## Al<sub>10</sub>Fe<sub>3</sub>Cu<sub>5</sub>(102) surface (space group No. 123)
ML-RPBE results
DFT (RPBE) adsorption energy for N*: -0.64 eV

## Cs<sub>4</sub>U<sub>2</sub>Cl<sub>5</sub>O<sub>2</sub>F<sub>5</sub> (space group No. 8)
ML-HSE results
formation energy: -2.89 eV atom⁻¹